These calculated values have been blurred a little, so none is exact

According to approximate HSE06, P on Si's site next to interstitial F in 4H-SiC (P63mc) has a charge-state transition level (2+/0) under the CBM of 2.5 eV.
According to approximate HSE06, a substitutional Mg impurity at the Ga site neighboring the Ga vacancy in β-Ga2O3 (remark: Mg_Ga–v_Ga(+1) can rearrange into a lower defect; the host may rearrange around Mg_Ga–v_Ga(+1); Mg_Ga–v_Ga(-1) has rearranged away from the named sites; Mg_Ga–v_Ga can rearrange into a lower defect) has a charge-state transition level (+/-) referenced to the VBM of 1.68 eV.
According to approximate HSE06, a substitutional Sr impurity at the Hf site neighboring a substitutional Y impurity at the Zr site in ordered Hf0.5Zr0.5O2 (Pc) (alloy with ordered site occupancy) (remark: the host may rearrange around Sr_Hf–Y_Zr(0)) has a charge-state transition level (0/-) referenced to the VBM of 0.55 eV.
At the approximate HSE06 level, a substitutional In impurity at the Hf site neighboring a substitutional Mg impurity at the Hf site in baddeleyite-type HfO2 shows a binding energy E_b ((In_Hf-Mg_Hf)^{3-} formed from In_Hf^{-} + Mg_Hf^{2-}, energy released on pairing) of -0.45 eV.